# ML estimates

ScNiAl₂ [No. 63], aluminum–nickel anti-site defect pair, charge: 0
functional: ML-DFT-r2SCAN
formation energy of a close antisite pair: 1.77 eV

Mn2Ga2Sn [P-3m1], Ga and Sn on each other's sites, charge: 0
functional: ML-DFT-r2SCAN
formation energy of a close antisite pair: 0.20 eV

Be₂AsN₃ [No. 36], nitrogen–arsenic anti-site defect pair, charge: 0
functional: ML-DFT-r2SCAN
formation energy of a close antisite pair: 7.74 eV

UPd₂Sb₂ [No. 129], antimony–palladium anti-site defect pair, charge: 0
functional: ML-DFT-r2SCAN
formation energy of a close antisite pair: 1.71 eV

CaB₂ (calcium diboride) [No. 191], boron–calcium anti-site defect pair, charge: 0
functional: ML-DFT-r2SCAN
formation energy of a close antisite pair: 7.34 eV

Pa₆S [No. 2], sulfur–protactinium anti-site defect pair, charge: 0
functional: ML-DFT-r2SCAN
formation energy of a close antisite pair: 2.21 eV

Mn₂RuGe [No. 216], manganese–ruthenium anti-site defect pair, charge: 0
functional: ML-DFT-r2SCAN
formation energy of a close antisite pair: -0.15 eV

Ga₂MnIn [No. 225], indium–manganese anti-site defect pair, charge: 0
functional: ML-DFT-r2SCAN
formation energy of a close antisite pair: 0.56 eV

Ge2H6BaN8O4 [C2/c], N and O on each other's sites, charge: 0
functional: ML-r2SCAN+rVV10
formation energy of a close antisite pair: 2.48 eV

W₅Ir₂B₁₄ [No. 11], boron–tungsten anti-site defect pair, charge: 0
functional: ML-DFT-r2SCAN
formation energy of a close antisite pair: 5.17 eV

Ta₃V₄ReP₄ [No. 63], phosphorus–vanadium anti-site defect pair, charge: 0
functional: ML-DFT-r2SCAN
formation energy of a close antisite pair: 2.90 eV

Na₂ZrTe₃ [No. 12], sodium–zirconium anti-site defect pair, charge: 0
functional: ML-DFT-r2SCAN
formation energy of a close antisite pair: 1.00 eV

Li₃Fe₂₂Ni₆ [No. 123], lithium–iron anti-site defect pair, charge: 0
functional: ML-DFT-r2SCAN
formation energy of a close antisite pair: -0.14 eV

YAl₁₆Si₃AgBi₂ [No. 83], aluminum–bismuth anti-site defect pair, charge: 0
functional: ML-DFT-r2SCAN
formation energy of a close antisite pair: 0.69 eV

C₂₀H₁₆N₂O [No. 2], carbon–nitrogen anti-site defect pair, charge: 0
functional: ML-DFT-r2SCAN
formation energy of a close antisite pair: 0.95 eV

ReMoSe₄ [No. 187], molybdenum–rhenium anti-site defect pair, charge: 0
functional: ML-r2SCAN+rVV10
formation energy of a close antisite pair: 0.14 eV

ScAl₃O₆ [No. 8], scandium–aluminum anti-site defect pair, charge: 0
functional: ML-DFT-r2SCAN
formation energy of a close antisite pair: 0.21 eV

pyrochlore iridate Y₂Ir₂O₇, yttrium–iridium anti-site defect pair, charge: 0
functional: ML-DFT-r2SCAN
formation energy of a close antisite pair: 3.21 eV

LaFe7O12 [I212121], La and Fe on each other's sites, charge: 0
functional: ML-DFT-r2SCAN
formation energy of a close antisite pair: 2.90 eV

Sr₂Y₁₂Zr₇ [No. 174], yttrium–zirconium anti-site defect pair, charge: 0
functional: ML-DFT-r2SCAN
formation energy of a close antisite pair: 0.13 eV

Fe2AlSbS5 [P21], Al and Sb on each other's sites, charge: 0
functional: ML-r2SCAN+rVV10
formation energy of a close antisite pair: 1.69 eV

α-copper pyrovanadate, copper–vanadium anti-site defect pair, charge: 0
functional: ML-DFT-r2SCAN
formation energy of a close antisite pair: 2.51 eV

Au₇Zn [No. 139], gold–zinc anti-site defect pair, charge: 0
functional: ML-DFT-r2SCAN
formation energy of a close antisite pair: 0.04 eV

Dy₃FeSi₃ [No. 12], iron–silicon anti-site defect pair, charge: 0
functional: ML-DFT-r2SCAN
formation energy of a close antisite pair: 1.83 eV